Surrogate-model predictions:

crystal	space group	theory	remark	result
Mg7H12F2	P-6, #174	ML-r2SCAN	-	predicted fundamental gap including spin–orbit effects 4.80 eV
CaGdF5	C2/c, #15	ML-r2SCAN	-	theoretical density 5.19 g/cm3
InBSe3	Cc, #9	ML-r2SCAN+rVV10 and r2SCAN	-	C12 20 GPa
Zn2CoNiP4O14	C2/m, #12	ML-r2SCAN+U shifted to the HSE06 gap	-	ideal PCE at 0.5 μm absorber thickness (direct transitions only) 0.0 %
K2Au3Ge5	Ibam, #72	ML-r2SCAN+rVV10	-	density of states at the Fermi level 0.318 per eV per atom
KLi2AsS4	I-42m	ML-r2SCAN	-	C12 19 GPa
BaCaMgAsP	Cmc21, #36	ML-r2SCAN+rVV10 and r2SCAN	-	absolute hydrostatic piezoelectric constant dh 5.06 pC/N
non-crystalline lanthanum aluminum strontium oxynitride (Al/(La+Al+Sr) = 0.29, Sr/(La+Al+Sr) = 0.18, N/(N+O) = 0.33)	-	ML-r2SCAN+rVV10	a learned potential made the glass	mean cationic coordination number ⟨CN⟩ 5.35